{"formula": "(100) Cr4FeSi3 surface", "sg": "I4/mcm", "xc": "ML-r²SCAN", "work function Φ [eV]": 4.32}
{"formula": "(010) CdNaO3H2Ta surface", "sg": "Cm", "xc": "ML-r²SCAN+rVV10", "ionization potential [eV]": 5.57}